Machine-learning estimates, not calculations

| compound | space group | system | theory | remark | result |
|---|---|---|---|---|---|
| β-Ga2O3 | - | complex of Mo occupying one Ga site and As occupying one Ga site at nearest-neighbour separation | estimated HSE06 | shallow levels aren't counted | +3/+2 level relative to the VBM 2.45 eV |
| cuprite Cu2O | - | Cr interstitial paired with the La-on-Cu substitution at nearest-neighbour distance | ML-estimated HSE06 | - | complex binding energy, La_Cu(+1) + Cr_i(+1) → La_Cu–Cr_i(+2) 0.11 eV |
| wurtzite BeO | - | nearest-neighbour configuration of a single Se atom replacing O and As at a site normally held by O | ML-predicted HSE06 | - | complex binding energy, As_O(+2) + Se_O(+1) → As_O–Se_O(+3) 0.79 eV |
| zinc-blende ZnSe | - | 1NN complex of substitutional Ti on the Zn site with a single Li interstitial | ML-estimated HSE06 | - | binding energy, neutral complex from neutral partners 0.16 eV |
| 4H-SiC | P63mc | Ge_Si-Pt_C complex | ML-predicted HSE06 | - | neutral complex dissociation energy 0.18 eV |
| HfO2 | Pca21 | Sc on Hf's site next to Ta on Hf's site | ML-HSE06 | - | complex binding energy for total charge 0 0.26 eV |
| silicon | - | interstitial Cr next to interstitial H | surrogate HSE06 | shallow levels aren't counted | transition level above valence band (+1/0) 0.24 eV |
| zinc-blende InP | - | substitutional Hf on the In sublattice next to a Sb atom occupying an In site | ML-predicted HSE06 | shallow levels aren't counted | transition level above valence band (+2/+1) 1.19 eV |
| wurtzite ZnO | - | Al interstitial, q = +1 | surrogate r2SCAN | - | energy barrier for diffusion (excluding formation) 1.14 eV |
| bixbyite In2O3 | Ia-3 | Se at a site normally held by O as a nearest neighbour of N occupying one O site | ML-HSE06 | shallow levels aren't counted | ε(+5/+4) − E_V 0.43 eV |
| monoclinic ZrO2 | - | Ba_Zr-Ge_Zr pair | ML-estimated HSE06 | - | E_B (neutral) 1.46 eV |
| alpha-Ge | - | 1NN complex of an extra Cu atom between lattice sites with the Ag_Ge substitutional defect | ML-predicted HSE06 | shallow levels aren't counted | depth of the 0/-1 level below the CBM 0.39 eV |
| θ-Al2O3 | - | Ga atom occupying an Al site paired with I substituting for O | ML-estimated HSE06 | shallow levels aren't counted | transition level above valence band (+1/-1) 5.98 eV |
| zinc-blende ZnTe | - | Cl_Te-F_i pair | ML-predicted HSE06 | - | binding energy (positive if they attract) (Cl_Te(-1) + F_i(-1) → Cl_Te–F_i(-2)) 0.11 eV |
| rhombohedral LaAlO3 | - | C on the O site paired with Fe on the La site | ML-predicted HSE06 | shallow levels aren't counted | -2/-3 thermodynamic level (from VBM) 3.73 eV |
| 2H-MoS2 | - | nearest-neighbour configuration of Nb occupying one Mo site and substitutional Mg on the Mo site | estimated HSE06 | - | binding energy when E_F lies at the conduction band's bottom -1.3 eV |